Estimated by a model fitted to DFT

film of cubic RbGeI3(100) on cubic CuI(100) by surrogate r²SCAN+rVV10 -> work of separation W_sep 0.25 J/m^2
film of hexagonal Ti5Si3(10-10) on tetragonal NbPd3(001) by surrogate r²SCAN+rVV10 -> work of separation W_sep 4.52 J/m^2
film of fcc Al(100) on cubic Rb2Te(110) by surrogate r²SCAN+rVV10 (remark: this method failed a lab check: work of separation) -> work of separation W_sep 0.42 J/m^2
film of orthorhombic ZrSi(010) on tetragonal W2B(211) by surrogate r²SCAN+rVV10 -> work of separation W_sep 4.08 J/m^2
Li(110) coating on monoclinic tungsten trioxide-structured WO3(−101) by surrogate r²SCAN+rVV10 (remark: this method failed a lab check: a work of adhesion's change between two substrates) -> work of separation W_sep 2.07 J/m^2
Fm-3m Co2FeSi(100) on Pm-3n Cr3Si(100) by surrogate r²SCAN+rVV10 -> work of separation W_sep 5.32 J/m^2
Ba(110) on CaO(001) (rock salt structure) by surrogate r²SCAN+rVV10 (remark: this method failed a lab check: a work of adhesion's change between two substrates) -> work of separation W_sep 0.42 J/m^2
film of hexagonal LaCu2(0001) on chalcopyrite-type CuPN2(100) by surrogate r²SCAN+rVV10 (remark: this method failed a lab check: work of separation) -> work of separation W_sep 3.81 J/m^2
I41/amd YSi2(001) on Fd-3m NdPt2(100) by surrogate r²SCAN+rVV10 -> work of separation W_sep 3.56 J/m^2
film of hexagonal Co(10-10) on CsCl-type ThTe(111) by surrogate r²SCAN+rVV10 -> work of separation W_sep 2.96 J/m^2
film of fcc Ag(111) on bcc Ta(100) by surrogate r²SCAN+rVV10 -> work of separation W_sep 2.87 J/m^2
film of tetragonal FeNi(001) on hexagonal AuSn(10-11) by surrogate r²SCAN+rVV10 -> work of separation W_sep 2.56 J/m^2
Cu(001) coating on tungsten carbide-structured MoC(10−11) by surrogate r²SCAN+rVV10 (remark: this method has passed no lab check, and failed one on pairs that react) -> work of separation W_sep 3.22 J/m^2
film of rock-salt NaI(100) on orthorhombic Ag2BaSnS4(001) by surrogate r²SCAN+rVV10 -> work of separation W_sep 0.25 J/m^2
film of hexagonal Pt2Ge(10-10) on WC-type MoP(10-10) by surrogate r²SCAN+rVV10 -> work of separation W_sep 2.64 J/m^2
film of orthorhombic BiInO3(100) on cubic Ba2MgWO6(110) by surrogate r²SCAN+rVV10 -> work of separation W_sep 1.4 J/m^2
film of cubic LaS(100) on fcc Rh(100) by surrogate r²SCAN+rVV10 -> work of separation W_sep 2.92 J/m^2
Fm-3m La(111) on P63/mmc Ta3AlC2(0001) by surrogate r²SCAN+rVV10 -> work of separation W_sep 3.22 J/m^2
film of hexagonal Hf(0001) on SiC(110) (F-43m) by surrogate r²SCAN+rVV10 (remark: this method failed a lab check: work of separation) -> work of separation W_sep 4.69 J/m^2
Zr(0001) coating on CrB-structured TaB(111) by surrogate r²SCAN+rVV10 (remark: this method has passed no lab check, and failed one on pairs that react) -> work of separation W_sep 4.72 J/m^2
film of orthorhombic Bi2O2S(110) on hexagonal ZnS(10-10) by surrogate r²SCAN+rVV10 -> work of separation W_sep 0.66 J/m^2
film of C15 YRh2(100) on cubic LuMg(100) by surrogate r²SCAN+rVV10 -> work of separation W_sep 4.09 J/m^2
P42/nmc HfO2(101) on R-3m RbErS2(0001) by surrogate r²SCAN+rVV10 -> work of separation W_sep 0.27 J/m^2
film of tetragonal CuAl2(110) on cubic CoSi(110) by surrogate r²SCAN+rVV10 -> work of separation W_sep 2.78 J/m^2
R-3c PrAlO3(11-20) on I41/amd TiO2(101) by surrogate r²SCAN+rVV10 -> work of separation W_sep 1.67 J/m^2
Pm-3m MgPd(110) on Pmn21 Ag3PSe4(010) by surrogate r²SCAN+rVV10 (remark: this method failed a lab check: work of separation) -> work of separation W_sep 1.28 J/m^2
film of C15 YNi2(111) on cubic YB6(111) by surrogate r²SCAN+rVV10 -> work of separation W_sep 2.61 J/m^2
film of fcc Au(100) on hexagonal Nb3Se4(10-10) by surrogate r²SCAN+rVV10 -> work of separation W_sep 1.61 J/m^2
film of bcc Nb(110) on cubic Sc3InN(110) by surrogate r²SCAN+rVV10 -> work of separation W_sep 2.39 J/m^2
Cr(110) on PtCoO2(11−20) (delafossite structure) by surrogate r²SCAN+rVV10 (remark: this method has passed no lab check, and failed one on pairs that react) -> work of separation W_sep 3.91 J/m^2
film of orthorhombic Ni2Ge(001) on β-TeO3(01-12) by surrogate r²SCAN+rVV10 (remark: this method failed a lab check: work of separation) -> work of separation W_sep 3.35 J/m^2
film of orthorhombic ZnSb(100) on rock-salt KF(100) by surrogate r²SCAN+rVV10 -> work of separation W_sep 0.15 J/m^2